Predictions of a model fitted to DFT

Within ML-r2SCAN, GaY₄PS₂ (space group P2/m) is found to have a Drude plasma energy ħΩ_p of 2.6 eV. InAu₄Ir₄ (space group I4/mmm) was studied in ML-r2SCAN, where its Drude plasma energy ħΩ_p equals 4.6 eV. PdNiP₄ (space group P2₁/c) was studied in ML-r2SCAN, from the Fermi surface, where its mean plasma energy ħω_p equals 1.8 eV. AgGa₁₁Al₃Lu (space group I4mm) was studied in ML-r2SCAN, where its Drude plasma energy ħΩ_p equals 5.8 eV. RuCoTiMg (space group F4̄3m) was studied in ML-r2SCAN, where its Drude plasma energy ħΩ_p equals 4.0 eV. Within ML-r2SCAN+rVV10, HfCaAs₂ (space group R3̄m) is found to have a Drude plasma energy ħΩ_p of 2.2 eV. Ag₂CuBa₃ (space group Cmmm) was studied in ML-r2SCAN, where its Drude plasma energy ħΩ_p equals 4.2 eV. RuMg₂LaSr (space group P4/mmm) was studied in ML-r2SCAN, where its Drude plasma energy ħΩ_p equals 3.8 eV. Within ML-r2SCAN, CoCuCa₂N₂ (space group Pmmm) is found to have a Drude plasma energy ħΩ_p of 2.2 eV. Within ML-r2SCAN, SrPd2BiHf (space group P21/m) is found to have a Drude plasma energy ħΩ_p of 2.8 eV. Within ML-r2SCAN, Ca2PtGa3 (space group Cm) is found to have a Drude plasma energy ħΩ_p of 4.0 eV. Within ML-r2SCAN, Hg₃Ra₅Sb (space group P2₁/c) is found to have a Drude plasma energy ħΩ_p of 1.3 eV. Os₄Mg₆Y₉Sr₃C₂ (space group Cmmm) was studied in an ML model of the bands' velocities (r2SCAN, with PBEsol's spin-orbit correction), where its ħω_p (r²SCAN) equals 2.0 eV. Within ML-r2SCAN, Cu₄HoSr₂O₈ (space group Cmmm) is found to have a Drude plasma energy ħΩ_p of 2.5 eV. Ge12ZnSn3 (space group Pmmm) was studied in ML-r2SCAN, where its Drude plasma energy ħΩ_p equals 2.8 eV. Cu₂YBaSi₂ (space group P3̄m1) was studied in ML-r2SCAN, where its Drude plasma energy ħΩ_p equals 3.4 eV. Ti₃YCa₁₈Sb₂ (space group R3̄m) was studied in ML-r2SCAN, where its Drude plasma energy ħΩ_p equals 1.4 eV. Within ML-r2SCAN, Rh₄PtCu₄Mg₃HfLa₃ (space group Cmm2) is found to have a Drude plasma energy ħΩ_p of 3.2 eV. Ba2AuGe4Al3 (space group R3m) was studied in ML-r2SCAN, where its Drude plasma energy ħΩ_p equals 3.8 eV. Within ML-r2SCAN, IrFe₆Y₅ (space group Immm) is found to have a Drude plasma energy ħΩ_p of 2.4 eV. Within ML-r2SCAN, NiHf₄ (space group I4/m) is found to have a Drude plasma energy ħΩ_p of 3.3 eV. Bi₂FeW (space group P3m1) was studied in ML-r2SCAN+rVV10, where its Drude plasma energy ħΩ_p equals 3.6 eV. Y3Au4Al7 (space group Immm) was studied in ML-r2SCAN, where its Drude plasma energy ħΩ_p equals 3.4 eV. Within ML-r2SCAN, Nb₂Zn₈Ni (space group C2/m) is found to have a Drude plasma energy ħΩ_p of 3.3 eV.